1. amorphous Al51B34Si15 oxide: ML-r2SCAN (remark: a learned potential made the glass) ε(0) 5.80
2. glassy B-Al-Mg-O (cation ratio B:Al:Mg = 56:29:15): ML-r²SCAN+rVV10 (remark: a learned potential made the glass) tensile modulus 71 GPa
3. Ta2Ru3Sn [P4/mmm]: ML-r2SCAN unscreened plasma frequency 3.99 eV
4. NaErP$_{2}$S$_{6}$(21$\bar{1}$) surface [P$\bar{1}$, triclinic], from the bulk band edges: ML-r²SCAN+rVV10 (remark: 4f levels left out) ionisation energy 6.36 eV
5. Cd0.8125Mg0.1875S0.0625Te0.9375/Cd0.75Mg0.25Te on CdTe(001): ML-HSE06 + SOC (remark: this method failed a lab check) conduction-band edge of Cd$_{0.75}$Mg$_{0.25}$Te above that of Cd$_{0.8125}$Mg$_{0.1875}$S$_{0.0625}$Te$_{0.9375}$ 0.15 eV
6. Mg$_{2}$ZnCdS$_{4}$ [I$\bar{4}$, tetragonal]: ML-r²SCAN, quasi-harmonic to first order direction-averaged linear expansion coefficient α$_{L}$(300 K) computed with the r2SCAN functional 5.6 10⁻⁶/K
7. CuMnRuO$_{6}$ [R$\bar{3}$m, rhombohedral]: ML-r²SCAN+U unscreened plasma frequency 1.17 eV
8. AgAl$_{5}$O$_{8}$ [F$\bar{4}$3m, cubic]: ML-r2SCAN electronic dielectric permittivity ε$_{el}$ (r2SCAN meta-GGA) 3.32
9. AgGa$_{2}$ [P4/mmm, tetragonal], (Ag_Ga + Ga_Ag) defect complex, charge: 0: ML-r2SCAN swap energy ΔE$_{swap}$ for two nearby atoms 0.31 eV
10. LiTaSeS(21$\bar{3}$0) surface [P6$_{3}$mc, hexagonal]: ML-r²SCAN+rVV10 surface energy σ 1.39 J/m2
11. NiGaS$_{2}$(01$\bar{1}$8) surface [R3m, rhombohedral]: ML-RPBE RPBE adsorption energy of S 0.25 eV
12. Sr$_{3}$Ga$_{3}$Al(11$\bar{1}$) surface [C2/m, monoclinic]: ML-r2SCAN ΔE_O* (r2SCAN) -2.10 eV
13. CaCu2O2 [Pnma], at 300 K: ML-r²SCAN+U isotopically pure κ$_{ph}$ 2.61 W m⁻¹ K⁻¹
14. amorphous Zn64B22Si14: ML-r2SCAN (remark: a learned potential made the glass; the modulus is about 15% above a fully relaxed glass's) tensile modulus 87 GPa
15. Li$_{6}$Ca$_{3}$Nb$_{2}$O$_{11}$ [Pmma, orthorhombic], at T = 300 K: ML-r2SCAN isotopically pure κ$_{ph}$ 2.89 W m⁻¹ K⁻¹
16. KSc$_{28}$As$_{24}$Te$_{8}$ [P$\bar{3}$m1, trigonal]: ML-r²SCAN+rVV10 formation enthalpy -1.53 eV/atom
17. Na4LiTl8Ag3Se16 [Cm]: ML-r²SCAN+rVV10 formation enthalpy -0.50 eV/atom
18. ScTaIr2Sb2 [I-42d]: ML-r2SCAN (remark: without LO-TO splitting) highest Γ-point phonon frequency 250 1/cm
19. TlAuBr$_{3}$ [Cmc2$_{1}$, orthorhombic]: ML-r²SCAN+rVV10 unscreened plasma frequency 2.24 eV
20. In$_{0.75}$Al$_{0.25}$As$_{0.8125}$P$_{0.1875}$/InAlAs (In fraction 0.5625) grown on GaAs(110): ML-HSE06 + SOC (remark: this method failed a lab check) conduction-band edge of In$_{0.5625}$Al$_{0.4375}$As above that of In$_{0.75}$Al$_{0.25}$As$_{0.8125}$P$_{0.1875}$ 0.15 eV
21. FeNb$_{8}$PbSi$_{2}$C$_{6}$ [P$\bar{3}$m1, trigonal]: ML-r2SCAN formation enthalpy -0.49 eV/atom
22. MgZnO$_{2}$(011) surface [Pna2$_{1}$, orthorhombic]: ML-r²SCAN+rVV10 ionisation energy 5.79 eV
23. C$_{10}$H$_{19}$Cl$_{2}$N$_{3}$ [P2$_{1}$, monoclinic]: ML-r²SCAN+rVV10 hole effective mass 9.9 m_e
24. FeCo$_{2}$Ga contact to Ge(001): ML-r2SCAN γ$_{int}$ 1.95 J/m2
25. glassy Si$_{24.8}$B$_{13.3}$O$_{46.4}$N$_{15.5}$: ML-r²SCAN+rVV10 (remark: a learned potential made the glass) density 2.23 g/cc
26. glassy Hf$_{29.3}$Al$_{7.2}$Sr$_{1.5}$O$_{44}$N$_{18}$: ML-r²SCAN+rVV10 (remark: a learned potential made the glass) tensile modulus 155 GPa
27. In$_{0.0625}$Ga$_{0.9375}$P$_{0.1875}$Sb$_{0.8125}$/In$_{0.3125}$Al$_{0.6875}$As$_{0.5625}$Sb$_{0.4375}$ grown on GaSb(001): ML-HSE06 + SOC (remark: this method failed a lab check) conduction-band edge of In$_{0.3125}$Al$_{0.6875}$As$_{0.5625}$Sb$_{0.4375}$ above that of In$_{0.0625}$Ga$_{0.9375}$P$_{0.1875}$Sb$_{0.8125}$ 0.32 eV
28. Mn2IrAl2B2 [Cmmm]: ML-r2SCAN bulk elastic modulus 175 GPa
29. Y$_{3}$Pd$_{2}$Ga$_{3}$Ge [P$\bar{6}$2m, hexagonal]: ML-r2SCAN unscreened plasma frequency 3.30 eV
30. Cs2PtCl6(110)/PdSe2(001): ML-r²SCAN+rVV10 (remark: this method failed a lab check) interfacial work of separation 0.21 J/m2
31. LiTlSe$_{2}$(100) surface [I$\bar{4}$2d, tetragonal]: ML-RPBE RPBE adsorption energy of N 2.22 eV
32. Y2Rh5InGe2 [P4/mbm], (311) surface: ML-RPBE E$_{ads}$ of OH (RPBE) -0.98 eV